Approximate values: calculated results with some random noise added.

If approximate HSE06 + spin-orbit coupling is used for the HgCdS (Hg fraction 0.4375)/HgMgSe (Hg fraction 0.125) heterojunction, (001) orientation, at the in-plane lattice constant of InP, the resulting electron barrier from the first layer into the second is 0.96 eV.
Estimated lowest energy found relative to the nearest pair (charge +1, 3.85 Å apart) for an arsenic–germanium defect pair (As_Si–Ge_Si) in diamond cubic silicon (approximate r²SCAN): about 0.05 eV.
The approximate HSE value of the binding energy (positive if they attract) (Mg_Zr(-2) + Si_Zr(-1) → Mg_Zr–Si_Zr(-3)) for a magnesium–silicon defect pair (Mg_Zr–Si_Zr) in monoclinic zirconia (P2₁/c, monoclinic) (remark: some electrons of Mg_Zr–Si_Zr(-3) may be the host's own) is about 0.56 eV.
The binding energy (positive if they attract) (between neutral defects) that approximate HSE assigns to a scandium–zinc defect pair (Sc_Ga–Zn_Ga) in wurtzite gallium nitride (P6₃mc, hexagonal) is about 0.33 eV.
Modelling a nitrogen–phosphorus defect pair (N_Se–P_Se) in 2H-tungsten diselenide (P6₃/mmc, hexagonal) with approximate r²SCAN, one finds that the binding energy (positive if they attract) (N_Se(0) + P_Se(-1) → N_Se–P_Se(-1)) is about -0.14 eV.
Applied to the Σ13(510) W grain boundary co-doped with B in interstitial position 1 and Si on the open W site, approximate r²SCAN gives the segregation energy per defect as -1.81 eV.
[approximate r2SCAN+rVV10 with HSE06 band edges] The hole barrier from the lower sheet into the upper for MoS2 on In2Se3-tet (remark: this method failed a lab check: barrier for holes) is about 0.63 eV.
Note on Pd in Al at 650 K: segregation energy at the deepest site with approximate r²SCAN is -0.45 eV.
Here the binding energy (positive if they attract) (Fermi level at the valence band's top) for a magnesium–titanium defect pair (Mg_Si–Ti_Si) in 4H-silicon carbide is given by approximate HSE as 0.7 eV.
The value we adopt for the approximate HSE binding energy (positive if they attract) (between neutral defects) of a vacancy of O next to interstitial H in monoclinic HfO2 (P21/c) (remark: the atom fills the vacancy) is 2.7 eV.
For a Σ3(112) grain boundary in W with F in hole 1 and Si in hole 3 and S for its tight atom, in a 3-fold cell, the approximate r²SCAN segregation energy per defect is about -0.35 eV.
